Machine-learning estimates, not calculations

hexagonal TaB2 (10-12)/orthorhombic FeAl3Si2 (001) stack; surrogate r²SCAN+rVV10; work of separation: 3.53 J m⁻²
cubic TlBr (110)/rhombohedral BaTiO3 (11-20) stack; surrogate r²SCAN+rVV10; work of separation: 0.9 J m⁻²
P63/mmc MoTe2(0001) on I4/m CsAgO(110); surrogate r²SCAN+rVV10; work of separation: 0.33 J m⁻²
orthorhombic ScSi (111)/cubic Pd16S7 (110) stack; surrogate r²SCAN+rVV10; work of separation: 3.28 J m⁻²
cubic LuPd (110)/rhombohedral Ba3Nb2O8 (01-12) stack; surrogate r²SCAN+rVV10 (remark: this method failed a lab check: work of separation); work of separation: 1.26 J m⁻²
Cmcm LaRh(010) on Pm-3m CuAu3(111); surrogate r²SCAN+rVV10; work of separation: 2.32 J m⁻²
rhombohedral Al6Ge5 (10-11)/hexagonal GaN (11-20) stack; surrogate r²SCAN+rVV10; work of separation: 2.44 J m⁻²
I4/mcm Hf2Si(211) on Amm2 KNbO3(100); surrogate r²SCAN+rVV10 (remark: this method failed a lab check: work of separation); work of separation: 0.59 J m⁻²
P42/mnm MoO2(001) on P63/mmc Ti2GaN(0001); surrogate r²SCAN+rVV10; work of separation: 4.36 J m⁻²
cubic HfB12 (110)/hexagonal BaAgSb (10-10) stack; surrogate r²SCAN+rVV10 (remark: this method failed a lab check: work of separation); work of separation: 1.36 J m⁻²
monoclinic BiVO4 (110)/hexagonal GaN (10-10) stack; surrogate r²SCAN+rVV10; work of separation: 1 J m⁻²
hexagonal Ti3Al (20-21)/tetragonal Pa (110) stack; surrogate r²SCAN+rVV10; work of separation: 3.49 J m⁻²